Estimated by a model fitted to DFT

Within ML-predicted r2SCAN+rVV10, a bcc W (110)/orthorhombic Ir2Si (010) junction is found to have a work of separation of 6.01 J/m².